Surrogate-model predictions for possibly hypothetical materials.

| Compound | Space group | Theory | ε$_{2}$^inter(0.5 eV) |
|---|---|---|---|
| monoclinic ZnB4Sb3 | P2 | ML-r2SCAN+rVV10 | 8.7 |